A fitted model's guesses for materials that may not exist:

Within ML-r2SCAN meta-GGA, hexagonal Rb3OI [P63/mmc] is found to have a r2SCAN gap without the coupling of 1.40 eV.
Within ML-r2SCAN meta-GGA, monoclinic BaNaAsS4 [P21/m] is found to have a r2SCAN gap without the coupling of 2.07 eV.
MgMoO4 [Pbcn] was studied in ML-r2SCAN meta-GGA, where its r2SCAN gap without the coupling equals 3.15 eV.
Tl8USe6 [R-3] was studied in ML-r2SCAN meta-GGA, where its r2SCAN gap without the coupling equals 0.91 eV.
Within ML-r2SCAN meta-GGA, monoclinic Th2LiCs3S6 [C2/m] is found to have a r2SCAN gap without the coupling of 3.03 eV.
Within ML-r2SCAN meta-GGA, orthorhombic PbSnS4 [Imma] is found to have a r2SCAN gap without the coupling of 0.58 eV.
orthorhombic BeLi2S2 [Ibam] was studied in ML-r2SCAN meta-GGA, where its r2SCAN gap without the coupling equals 3.95 eV.
monoclinic Zr2Na2K2TeSeS4 [P21/m] was studied in ML-r2SCAN meta-GGA, where its r2SCAN gap without the coupling equals 1.08 eV.
CaNiAlF6 [P312] was studied in ML-r2SCAN meta-GGA, where its r2SCAN gap without the coupling equals 1.61 eV.
trigonal KTeSe [P-3m1] was studied in ML-r2SCAN meta-GGA, where its r2SCAN gap without the coupling equals 0.46 eV.
Within ML-r2SCAN meta-GGA, Na2CdPd2O6 [C2/m] is found to have a r2SCAN gap without the coupling of 1.41 eV.
tetragonal LaCsS4 [P4/nbm] was studied in ML-r2SCAN meta-GGA, where its r2SCAN gap without the coupling equals 1.61 eV.
monoclinic Sn2Na2S3 [C2/m] was studied in ML-r2SCAN meta-GGA, where its r2SCAN gap without the coupling equals 1.05 eV.
NiAl2Cl8 [P2/c] was studied in ML-r2SCAN meta-GGA, where its r2SCAN gap without the coupling equals 2.80 eV.
monoclinic H36C9Br2N6ClO3 [P21] was studied in ML-r2SCAN meta-GGA, where its r2SCAN gap without the coupling equals 4.14 eV.
Within ML-r2SCAN meta-GGA, monoclinic Ga2CuSe3Cl [Cm] is found to have a r2SCAN gap without the coupling of 0.88 eV.
Within ML-r2SCAN meta-GGA, triclinic C22H30P4O2 [P-1] is found to have a r2SCAN gap without the coupling of 3.45 eV.
monoclinic Na3K2CsCl6 [C2/m] was studied in ML-r2SCAN meta-GGA, where its r2SCAN gap without the coupling equals 5.65 eV.
Within ML-r2SCAN meta-GGA, orthorhombic MoCd3N4 [Pnma] is found to have a r2SCAN gap without the coupling of 1.50 eV.
monoclinic Sr2SnP2Ru2O12 [C2/m] was studied in ML-r2SCAN meta-GGA, where its r2SCAN gap without the coupling equals 0.96 eV.
Within ML-r2SCAN meta-GGA, monoclinic Ag2In2Ca2Se3S3 [P21] is found to have a r2SCAN gap without the coupling of 1.33 eV.
tetragonal Pb8Nb12RbK3S40 [I4/m] was studied in ML-r2SCAN meta-GGA, where its r2SCAN gap without the coupling equals 1.02 eV.
Within ML-r2SCAN meta-GGA, SrBi3VO8 [Cmcm] is found to have a r2SCAN gap without the coupling of 2.50 eV.
tetragonal AgYSrTe3 [P4/n] was studied in ML-r2SCAN meta-GGA, where its r2SCAN gap without the coupling equals 1.10 eV.